{"formula": "P42/m La2Pd2O5(100) on Fm-3m Li2Se(110), fit 3", "xc": "ML-r2SCAN+rVV10 with HSE06 band edges", "valence offset (film less substrate) [eV]": -0.71}
{"formula": "triclinic CaGe₂O₅ (10-1)/rhombohedral BaSiF₆ (10-10) heterojunction", "xc": "ML-r2SCAN+rVV10 with HSE06 band edges", "valence offset (film less substrate) [eV]": 2.77}